Estimates, from a fitted model

For each compound: ML-estimated energy gap [electronvolts]; ML-estimated characteristic Debye temperature [K]; ML-estimated average volume per atom [Å³]; ML-estimated formation enthalpy [eV per atom]; ML-estimated shear modulus [GPa]
Cu6NClO5 is 1.91 295 12.74 -0.60 25.4
LiLa3PH3O9 is 6.15 400 11.70 -2.83 39.5
Li2AgP is 1.32 349 15.17 -0.55 33.8
LaAuCdAs2 is 0.41 217 23.7 -0.78 30.6
Ga3FeBr9Cl2 is 3.23 137 30.6 -1.05 6.5
Al4Ag2Te7 is 2.27 193 30.0 -0.51 17.9
CuGa0.8In0.2Te2 is 1.23 219 27.5 -0.35 23.7
Na9Bi5Cl24 is 3.31 178 27.4 -1.50 8.0